At the ML-r²SCAN with hybrid band edges level, amorphous Sm0.6Ca0.4O1.3 on GaN (remark: a learned potential made the glass; this method failed a lab check; 4f levels left out) shows a conduction band offset (Sm0.6Ca0.4O1.3 relative to GaN) of 1.20 eV.
According to ML-r²SCAN with hybrid band edges, the InGaP2/amorphous In0.7Hf0.3O1.65 interface (remark: a learned potential made the glass; this method failed a lab check) has a conduction band offset (In0.7Hf0.3O1.65 relative to InGaP2) of -0.50 eV.
At the ML-r²SCAN with hybrid band edges level, the SiGe/amorphous Ti0.6Ge0.4O2 interface (remark: a learned potential made the glass; this method failed a lab check) shows a conduction band offset (Ti0.6Ge0.4O2 relative to SiGe) of 0.94 eV.
According to ML-r²SCAN with hybrid band edges, the GaN/amorphous Zr0.8Er0.2O1.9 interface (remark: a learned potential made the glass; this method failed a lab check; 4f levels left out) has a conduction band offset (Zr0.8Er0.2O1.9 relative to GaN) of 1.37 eV.
At the ML-r²SCAN with hybrid band edges level, amorphous Ti0.6Tm0.4O1.8 on SiGe3 (remark: a learned potential made the glass; this method failed a lab check; 4f levels left out) shows a conduction band offset (Ti0.6Tm0.4O1.8 relative to SiGe3) of 1.30 eV.
At the ML-r²SCAN with hybrid band edges level, the Ge/amorphous Pr0.8Al0.2O1.5 interface (remark: a learned potential made the glass; this method failed a lab check; 4f levels left out) shows a conduction band offset (Pr0.8Al0.2O1.5 relative to Ge) of 2.76 eV.
According to ML-r²SCAN with hybrid band edges, amorphous Zr0.7La0.3O1.13N0.48 on GaN (remark: a learned potential made the glass; this method failed a lab check) has a conduction band offset (Zr0.7La0.3O1.13N0.48 relative to GaN) of 0.96 eV.
At the ML-r²SCAN with hybrid band edges level, amorphous Ti0.5Y0.5O1.27N0.32 on GaN (remark: a learned potential made the glass; this method failed a lab check) shows a conduction band offset (Ti0.5Y0.5O1.27N0.32 relative to GaN) of 0.79 eV.
According to ML-r²SCAN with hybrid band edges, the Ge/amorphous Si0.9Y0.1O1.95 interface (remark: a learned potential made the glass; this method failed a lab check) has a conduction band offset (Si0.9Y0.1O1.95 relative to Ge) of 4.26 eV.
According to ML-r²SCAN with hybrid band edges, the 4H-SiC/amorphous Al2Be2O5 interface (remark: a learned potential made the glass; this method failed a lab check) has a conduction band offset (Al2Be2O5 relative to 4H-SiC) of 1.42 eV.
At the ML-r²SCAN with hybrid band edges level, the Si/amorphous Ta0.7Y0.3O1.34N0.57 interface (remark: a learned potential made the glass; this method failed a lab check) shows a conduction band offset (Ta0.7Y0.3O1.34N0.57 relative to Si) of 0.48 eV.
At the ML-r²SCAN with hybrid band edges level, the GaN/amorphous Ge0.7Zn0.3O1.7 interface (remark: a learned potential made the glass; this method failed a lab check) shows a conduction band offset (Ge0.7Zn0.3O1.7 relative to GaN) of 0.71 eV.
At the ML-r²SCAN with hybrid band edges level, the GaN/amorphous Dy0.6In0.4O1.5 interface (remark: a learned potential made the glass; this method failed a lab check; 4f levels left out) shows a conduction band offset (Dy0.6In0.4O1.5 relative to GaN) of -0.27 eV.
At the ML-r²SCAN with hybrid band edges level, the GaN/amorphous Sn0.7Nb0.3O2.15 interface (remark: a learned potential made the glass; this method failed a lab check) shows a conduction band offset (Sn0.7Nb0.3O2.15 relative to GaN) of -0.26 eV.
According to ML-r²SCAN with hybrid band edges, the GaN/amorphous Zr0.7La0.3O1.85 interface (remark: a learned potential made the glass; this method failed a lab check) has a conduction band offset (Zr0.7La0.3O1.85 relative to GaN) of 1.54 eV.
According to ML-r²SCAN with hybrid band edges, the 3C-SiC/amorphous Dy2O3 interface (remark: a learned potential made the glass; this method failed a lab check; 4f levels left out) has a conduction band offset (Dy2O3 relative to 3C-SiC) of 2.60 eV.
According to ML-r²SCAN with hybrid band edges, amorphous N2O5 on SiGe3 (remark: a learned potential made the glass; this method failed a lab check) has a conduction band offset (N2O5 relative to SiGe3) of 2.40 eV.
According to ML-r²SCAN with hybrid band edges, the GaN/amorphous Lu0.7La0.3O1.09N0.27 interface (remark: a learned potential made the glass; this method failed a lab check) has a conduction band offset (Lu0.7La0.3O1.09N0.27 relative to GaN) of 1.09 eV.
According to ML-r²SCAN with hybrid band edges, the Si/amorphous Si0.9Er0.1O1.67N0.19 interface (remark: a learned potential made the glass; this method failed a lab check; 4f levels left out) has a conduction band offset (Si0.9Er0.1O1.67N0.19 relative to Si) of 2.62 eV.
At the ML-r²SCAN with hybrid band edges level, the GaN/amorphous Sn0.8La0.2O1.9 interface (remark: a learned potential made the glass; this method failed a lab check) shows a conduction band offset (Sn0.8La0.2O1.9 relative to GaN) of -0.73 eV.
According to ML-r²SCAN with hybrid band edges, the GaN/amorphous Tb0.7Ba0.3O0.98N0.25 interface (remark: a learned potential made the glass; this method failed a lab check; 4f levels left out) has a conduction band offset (Tb0.7Ba0.3O0.98N0.25 relative to GaN) of 0.77 eV.
At the ML-r²SCAN with hybrid band edges level, the GaN/amorphous Zr0.9Y0.1O1.19N0.51 interface (remark: a learned potential made the glass; this method failed a lab check) shows a conduction band offset (Zr0.9Y0.1O1.19N0.51 relative to GaN) of 0.69 eV.
At the ML-r²SCAN with hybrid band edges level, the SiGe/amorphous AlO0.91N0.39 interface (remark: a learned potential made the glass; this method failed a lab check) shows a conduction band offset (Al1O0.91N0.39 relative to SiGe) of 1.67 eV.
According to ML-r²SCAN with hybrid band edges, the InGaP2/amorphous Ti0.6Si0.4O2 interface (remark: a learned potential made the glass; this method failed a lab check) has a conduction band offset (Ti0.6Si0.4O2 relative to InGaP2) of 1.32 eV.
At the ML-r²SCAN with hybrid band edges level, the monolayer WSe2/amorphous Nd2O3 interface (remark: a learned potential made the glass; this method failed a lab check; 4f levels left out) shows a conduction band offset (Nd2O3 relative to WSe2) of 2.74 eV.
According to ML-r²SCAN with hybrid band edges, the GaN/amorphous Sr0.8Ge0.2O1.2 interface (remark: a learned potential made the glass; this method failed a lab check) has a conduction band offset (Sr0.8Ge0.2O1.2 relative to GaN) of 1.32 eV.
At the ML-r²SCAN with hybrid band edges level, the monolayer MoSe2/amorphous Al0.7Si0.3O1.65 interface (remark: a learned potential made the glass; this method failed a lab check) shows a conduction band offset (Al0.7Si0.3O1.65 relative to MoSe2) of 1.87 eV.
According to ML-r²SCAN with hybrid band edges, the Ge/amorphous Ta0.7Zr0.3O2.35 interface (remark: a learned potential made the glass; this method failed a lab check) has a conduction band offset (Ta0.7Zr0.3O2.35 relative to Ge) of 1.77 eV.
According to ML-r²SCAN with hybrid band edges, the Ga2AsSb/amorphous GeO2 interface (remark: a learned potential made the glass; this method failed a lab check) has a conduction band offset (GeO2 relative to Ga2AsSb) of 1.26 eV.
At the ML-r²SCAN with hybrid band edges level, amorphous In0.8Ge0.2O1.6 on 4H-SiC (remark: a learned potential made the glass; this method failed a lab check) shows a conduction band offset (In0.8Ge0.2O1.6 relative to 4H-SiC) of -1.85 eV.
According to ML-r²SCAN with hybrid band edges, the Ge/amorphous La0.9Ga0.1O1.5 interface (remark: a learned potential made the glass; this method failed a lab check) has a conduction band offset (La0.9Ga0.1O1.5 relative to Ge) of 2.73 eV.
At the ML-r²SCAN with hybrid band edges level, the GaN/amorphous Ti0.9Zr0.1O2 interface (remark: a learned potential made the glass; this method failed a lab check) shows a conduction band offset (Ti0.9Zr0.1O2 relative to GaN) of 0.62 eV.